Crystal & Space group & Method & Imaginary relative permittivity (2nk) at 633 nm \\
\hline
Si$_3$Zn$_8$ & C2/m, No. 12 & ML-r²SCAN & 33.0 \\
Zn$_5$PdBa$_2$ & Cmcm, No. 63 & ML-r²SCAN & 15.1 \\
ZnMgSc$_4$ & P4/mmm, No. 123 & ML-r²SCAN & 16.4 \\
W$_2$VYS$_3$ & P312, No. 149 & ML-r²SCAN & 14.7 \\
Rh$_6$CdMg$_5$ & Cmmm, No. 65 & ML-r²SCAN & 12.2 \\
Al$_6$Ag$_5$Y$_3$ & Immm, No. 71 & ML-r²SCAN & 18.6 \\
ZnNiIr4Pd3Rh3 & C2 & ML-r²SCAN & 32.8 \\
Mo$_4$CaSb$_2$ & R$\bar{3}$m, No. 166 & ML-r²SCAN & 21.7 \\